Surrogate-model predictions for possibly hypothetical materials (not calculations).

Q: What does ML-DFT-r2SCAN give for tetragonal AlCuZr4 [I422]?
A: The vibrational free energy at 200 K is 5.9 meV per atom.

Task: estimate the ML-B3LYP result for Pt15CS32 [I-4].
Answer: theoretical density 7.24 g/cm³

Task: estimate the ML-r2SCAN+rVV10 with HSE06 band edges result for orthorhombic Ca3SiO (110) covered by cubic ErAs (100) (remark: this method failed a lab check; 4f levels left out).
Answer: hole barrier height -0.34 eV

Q: What does ML-DFT-r2SCAN give for triclinic Cr3Ta7N15O3 [P-1]?
A: The logarithmic derivative of the magnetic moment with respect to volume is 1.08.

Q: What does ML-r2SCAN+rVV10 with HSE06 band edges give for N at the Te position in tetragonal MgBaTe4 [P4/nbm] (in the growth that favours it most) (remark: further charges may be stable)?
A: The charge-state -1 formation energy (EF at the VB maximum) is 3.99 eV.

Q: What does ML-DFT-r2SCAN give for rhombohedral Pt7ZnSr2P3 [R3]?
A: The bandgap calculated with spin–orbit coupling (SOC) is 0.00 eV.

Q: What does ML-DFT-r2SCAN give for AgCrHfS4 [P2/m]?
A: The band gap pressure coefficient is -43 meV/GPa.

Task: estimate the ML-r2SCAN+U result for monoclinic CrBiCl5 [C2/c].
Answer: bandgap calculated with spin–orbit coupling (SOC) 1.08 eV